Surrogate-model predictions

| formula | functional | remark | interfacial work of separation [J m⁻²] |
|---|---|---|---|
| Rb2CaH4(001) [I4/mmm] on a SrTiO3(100) [Pm-3m] substrate | ML-predicted r2SCAN+rVV10 | - | 0.54 |
| Ti2GaN(0001) [P63/mmc] on a Mn5Ge3(10-10) [P63/mcm] substrate | ML-predicted r2SCAN+rVV10 | - | 4 |
| VB2(10-11) [P6/mmm] on a WB(001) [I41/amd] substrate | ML-predicted r2SCAN+rVV10 | - | 3.61 |
| PtCoO2(01-12) [R-3m] on a HfSi(001) [Pnma] substrate | ML-predicted r2SCAN+rVV10 | - | 2.63 |
| NiTe2(0001) [P-3m1] on a RuO2(100) [P42/mnm] substrate | ML-predicted r2SCAN+rVV10 | - | 0.59 |
| Y3TaO7(100) [C2221] on a Rb2TeCl6(110) [Fm-3m] substrate | ML-predicted r2SCAN+rVV10 | - | 0.79 |
| interface between Ca(001) and CaSnO3(001) | ML-predicted r2SCAN+rVV10 | this method failed a lab check: a work of adhesion's change between two substrates | 3.13 |
| Co(0001) [P63/mmc] on a Na3OCl(100) [Pm-3m] substrate | ML-predicted r2SCAN+rVV10 | this method failed a lab check: work of separation | 0.99 |